Estimated by a model fitted to DFT

## I4/mcm Mo5Si3(100)/I41/amd LuVO4(110) junction
ML-estimated r2SCAN+rVV10 results
remark: this method failed a lab check: work of separation
interfacial work of separation: 1.13 J/m^2

## R-3m Bi(01-12) on Fm-3m Pb(100)
ML-estimated r2SCAN+rVV10 results
interfacial work of separation: 0.77 J/m^2

## P63/mmc PtSn(10-10) on I4/mcm CoSn2(101)
ML-estimated r2SCAN+rVV10 results
interfacial work of separation: 1.5 J/m^2

## C2/m TaTe2(20-1) on P42/nmc ZrO2(101)
ML-estimated r2SCAN+rVV10 results
remark: this method failed a lab check: work of separation
interfacial work of separation: 0.47 J/m^2